Machine-learning estimates for real and hypothetical materials (not simulated directly).

Formula; Functional; Remark; Threshold shift [V]
amorphous SiO2/HfO2 with an oxide layer of 75% In and 25% Te; ML-DFT (r2SCAN); "a learned potential made the glass; this method failed a lab check; the HfO2 is largely crystalline"; -0.254
a-SiO2/a-HfO2 interface with Ti–Na oxide interlayer (cation ratio 75:25); ML-DFT (r2SCAN); "a learned potential made the glass; this method failed a lab check; the HfO2 is largely crystalline"; -0.597
a-SiO2/a-HfO2 interface with La–Rb oxide interlayer (cation ratio 50:50); ML-DFT (r2SCAN); "a learned potential made the glass; this method failed a lab check; the HfO2 is largely crystalline"; -1.364
a-SiO2/a-HfO2 interface with Ba–Te oxide interlayer (cation ratio 50:50); ML-DFT (r2SCAN); "a learned potential made the glass; this method failed a lab check; the HfO2 is largely crystalline"; -1.040